These calculated values have been blurred a little, so none is exact.

Approximate HSE06 + spin-orbit coupling puts the CBO (second layer − the first layer) for the interface of In$_{0.1875}$Ga$_{0.8125}$Sb with GaSb, pseudomorphic on GaSb(001) at 0.00 eV.
Density functional theory with approximate HSE06 + spin-orbit coupling puts the CBO (second layer − the first layer) for In0.5Al0.3125Ga0.1875As/In0.5Ga0.5As0.9375P0.0625 on InP(001) at -0.1 eV.
In approximate HSE06 + spin-orbit coupling, the CBO (second layer − the first layer) associated with the interface of In$_{0.5625}$Ga$_{0.4375}$Sb with In$_{0.875}$Al$_{0.125}$Sb, pseudomorphic on InAs$_{0.3125}$Sb$_{0.6875}$(001) is about 0.46 eV.
Modelling Cd0.875Mg0.125Se0.0625Te0.9375/CdTe on CdTe(001) with approximate HSE06 + spin-orbit coupling, one finds that the CBO (second layer − the first layer) is -0.03 eV.
If approximate HSE06 + spin-orbit coupling is used for the interface of Al$_{0.4375}$Ga$_{0.5625}$As with Al$_{0.5625}$Ga$_{0.4375}$As$_{0.6875}$P$_{0.3125}$, pseudomorphic on GaAs(001), the resulting CBO (second layer − the first layer) is 0.0 eV.
